# Estimates from a network trained on simulations for known or invented materials (not calculations)

Formula & Symmetry & Functional & Result \\
\hline
Cu8Al15VO32 & C2/m & ML-r2SCAN+U & maximum local magnetic moment 1.39 μ_B \\
FrKBeH4 & Cmc21 & ML-DFT-r2SCAN & E_b (hole polaron) 284 meV \\